Surrogate-model predictions

Q: What does estimated r2SCAN give for interstitial In diffusion in HfO2 (space group P21/c) (monoclinic, charge +3)?
A: The energy barrier for diffusion (excluding formation) is 2.35 eV.